Surrogate-model predictions

According to estimated r²SCAN+rVV10, the NbSi₂(0001)/hexagonal NbN(101̄2) interface has a work of separation of 3.8 J/m^2.

At the estimated r²SCAN+rVV10 level, Pnma Co2Si(001) on I41md NbP(101) shows a work of separation of 3.41 J/m^2.

At the estimated r²SCAN+rVV10 level, the Fe(110)/Bi₂O₃(010) (bismite structure) interface (remark: this method failed a lab check: a work of adhesion's change between two substrates) shows a work of separation of 1.35 J/m^2.

According to estimated r²SCAN+rVV10, the Nb₅Te₄(100)/Rh(100) interface has a work of separation of 1.82 J/m^2.

According to estimated r²SCAN+rVV10, Fd-3m YNi2(110) on R-3c Cr2O3(01-12) (remark: this method failed a lab check: work of separation) has a work of separation of 3.25 J/m^2.

According to estimated r²SCAN+rVV10, the TiSi₂(001) (Fddd)/Cu₂CdGeSe₄(001) interface (remark: this method failed a lab check: work of separation) has a work of separation of 1.41 J/m^2.

At the estimated r²SCAN+rVV10 level, the Cr(110)/RbHoSe₂(101̄4) interface (remark: this method failed a lab check: work of separation) shows a work of separation of 1.53 J/m^2.

According to estimated r²SCAN+rVV10, Fd-3m Bi2Ru2O7(110) on Fd-3m LuIr2(110) has a work of separation of 3.51 J/m^2.

At the estimated r²SCAN+rVV10 level, the Mo₃B₂(110)/ThSe(100) interface shows a work of separation of 3.01 J/m^2.

At the estimated r²SCAN+rVV10 level, the CaCO₃(101̄1)/Li₃PO₄(110) interface shows a work of separation of 1.1 J/m^2.

At the estimated r²SCAN+rVV10 level, the PdTe(101̄0)/rhombohedral InSe(0001) interface (remark: this method failed a lab check: work of separation) shows a work of separation of 0.23 J/m^2.

At the estimated r²SCAN+rVV10 level, the AlTi₄N₃(0001)/GaTe(201̄) interface (remark: this method failed a lab check: work of separation) shows a work of separation of 1.95 J/m^2.

At the estimated r²SCAN+rVV10 level, the NbIr₃(110)/SrSnO₃(010) interface (remark: this method failed a lab check: work of separation) shows a work of separation of 3.03 J/m^2.

According to estimated r²SCAN+rVV10, I4/mmm Hf3Te2(001) on Pm-3m TmTl(100) has a work of separation of 1.68 J/m^2.

At the estimated r²SCAN+rVV10 level, Fd-3m ZrW2(100) on P-62m Pd2Si(10-10) shows a work of separation of 4.52 J/m^2.

At the estimated r²SCAN+rVV10 level, Fm-3m TiC(100) on Pm-3n V3Ge(110) shows a work of separation of 4.05 J/m^2.

According to estimated r²SCAN+rVV10, R-3m NaLuS2(0001) on R-3m Bi2GeTe4(0001) has a work of separation of 0.37 J/m^2.

According to estimated r²SCAN+rVV10, the LaPb₃(110)/Pd(110) interface has a work of separation of 3.27 J/m^2.

According to estimated r²SCAN+rVV10, P63/mmc Co(0001) on I4/mcm Ir3Si(001) has a work of separation of 4.73 J/m^2.

According to estimated r²SCAN+rVV10, P63/mmc Co(10-11) on Fdd2 Y3Ge5(010) has a work of separation of 2.86 J/m^2.

At the estimated r²SCAN+rVV10 level, the TiC(100)/NiSb(101̄1) interface shows a work of separation of 2.1 J/m^2.

At the estimated r²SCAN+rVV10 level, the Lu₂WO₆(001)/Sr₂GeSe₄(100) interface shows a work of separation of 0.95 J/m^2.

At the estimated r²SCAN+rVV10 level, the TiSb₂(110)/Pt₂Si(100) interface shows a work of separation of 2.34 J/m^2.

At the estimated r²SCAN+rVV10 level, the Ir₃Ge₇(100)/VB₂(101̄2) interface shows a work of separation of 3.6 J/m^2.

At the estimated r²SCAN+rVV10 level, the LaZn(100)/ZrRh₃(110) interface shows a work of separation of 4.31 J/m^2.

At the estimated r²SCAN+rVV10 level, Fm-3m DyH2(111) on P6/mmm ZrB2(0001) shows a work of separation of 3.13 J/m^2.

According to estimated r²SCAN+rVV10, the BaSe(100)/Si₂CN₄(100) interface has a work of separation of 0.76 J/m^2.

At the estimated r²SCAN+rVV10 level, P-3m1 MgCl2(0001) on Pa-3 MgSe2(110) shows a work of separation of 0.16 J/m^2.

According to estimated r²SCAN+rVV10, Fm-3m LaS(100) on P63/mmc Zr(0001) has a work of separation of 1.85 J/m^2.

According to estimated r²SCAN+rVV10, the Pd₁₆S₇(110)/Ru₂B₃(101̄0) interface has a work of separation of 3.31 J/m^2.

According to estimated r²SCAN+rVV10, the Ti₃AlC₂(0001)/Dy(0001) interface has a work of separation of 3 J/m^2.

According to estimated r²SCAN+rVV10, the Cr₂AlC(0001)/NbIr₃(110) interface has a work of separation of 5.58 J/m^2.